Machine-learning estimates, not calculations

formula; symmetry; system; method; result
monoclinic HfO2; -; interstitial N atoms carrying total charge +3; estimated HSE06; diffusion barrier 1.58 eV
bixbyite Y2O3; -; Si in interstitial configuration carrying total charge +2; estimated r2SCAN; migration energy 1.8 eV
cuprite Cu2O; -; interstitially diffusing Br in the +3 charge state; ML-predicted HSE06; rate-limiting migration barrier 0.77 eV
SiC; P63mc; diffusing P interstitials in charge state 0, 4H; estimated r2SCAN; kinetic barrier to long-range diffusion 1.59 eV
zinc-blende AlAs; -; Mo atom at an interstitial site in the 0 charge state; ML-predicted r2SCAN; rate-limiting migration barrier 1.46 eV
CdTe; -; N atom at an interstitial site carrying total charge +1, zinc-blende; ML-HSE06; migration barrier 1.01 eV
rock-salt TaC; -; Ag on the Ta site paired with a Ta vacancy; ML-predicted r2SCAN; long-range migration barrier 4.42 eV
NiSi2; Fm-3m; Pt on Si moving with a neighbouring V_Si, fluorite-type; surrogate r2SCAN; migration barrier 1.83 eV
hexagonal La2O3; -; Re_int, q = 0; ML-estimated HSE06; diffusion barrier 1.38 eV
WS2; -; Br(i) with charge -1, bulk 2H; surrogate r2SCAN; migration barrier 1.07 eV
rock-salt MgO; -; interstitial Be atoms, q = 0; ML-estimated r2SCAN; long-range migration barrier 1.89 eV
GaSb; F-43m; +1 state of W interstitial, zinc-blende; surrogate r2SCAN; diffusion barrier 0.94 eV
SrTiO3; I4/mcm; interstitial Cu diffusion, tetragonal, charge +3; ML-predicted r2SCAN; migration enthalpy 1.7 eV
GaN; -; interstitial Ag in the +2 charge state, wurtzite; estimated HSE06; migration barrier 0.95 eV
Nb; -; substitutional N on the Nb sublattice diffusing with a Nb vacancy, bcc; surrogate r2SCAN; diffusion barrier 1.19 eV
ZnTe; -; Hf_Zn with a neighbouring V_Zn carrying total charge 0, zinc-blende; ML-estimated r2SCAN; migration barrier 1.5 eV